# Approximate values from a learned model (not calculations)

* orthorhombic GaCrMo<sub>2</sub>O<sub>8</sub> in Immm: ML-r2SCAN+U effective mass (holes) 2.90 m0
* tetragonal P<sub>10</sub>H<sub>16</sub>N<sub>2</sub>O<sub>7</sub> in I-42m: ML-r2SCAN+rVV10 effective mass (holes) 4.7 m0
* orthorhombic Ba<sub>8</sub>Ca<sub>8</sub>Ga<sub>7</sub>BF<sub>56</sub> in P2<sub>1</sub>2<sub>1</sub>2<sub>1</sub>: ML-DFT-r2SCAN effective mass (holes) 39 m0
* rhombohedral Na<sub>2</sub>HgInH<sub>6</sub> in R3: ML-r2SCAN+rVV10 effective mass (holes) 1.15 m0
* orthorhombic Mg<sub>2</sub>Ga<sub>4</sub>SeS<sub>7</sub> in Cmc2<sub>1</sub>: ML-DFT-r2SCAN effective mass (holes) 1.75 m0
* Na3H2At in I4/mmm: ML-DFT-r2SCAN effective mass (holes) 1.55 m0
* monoclinic Ca<sub>3</sub>Sb<sub>4</sub>Mo<sub>7</sub>O<sub>34</sub> in P2/c: ML-DFT-r2SCAN effective mass (holes) 10.1 m0
* orthorhombic Rb<sub>3</sub>NaSrAg<sub>2</sub>I<sub>8</sub> in Cmc2<sub>1</sub>: ML-r2SCAN+rVV10 effective mass (holes) 2.10 m0
* orthorhombic RbCeMnS<sub>3</sub> in Cmcm: ML-r2SCAN+rVV10 effective mass (holes) 35 m0
* In₂Sr₂USe₆ in C2/m, No. 12: ML-r2SCAN+rVV10 effective mass (holes) 0.78 m0
* tetragonal Al<sub>3</sub>Cr<sub>4</sub>GaF<sub>24</sub> in P4<sub>1</sub>2<sub>1</sub>2: ML-r2SCAN+U effective mass (holes) 35 m0
* LiBiPt2O4 in P4/nmm: ML-DFT-r2SCAN effective mass (holes) 0.62 m0